Estimated by a model fitted to DFT

ML-predicted r2SCAN+rVV10 gives Po (100) on Ni$_{3}$C (01$\bar{1}$2) an ideal work of separation (W$_{sep}$) of 2.33 J/m^2.
ML-predicted r2SCAN+rVV10 gives tugarinovite-structured MoO$_{2}$ ($\bar{1}$01) with a Ca (111) overlayer (remark: this method has passed no lab check, and failed one on pairs that react) a separation work of 3.02 J/m^2.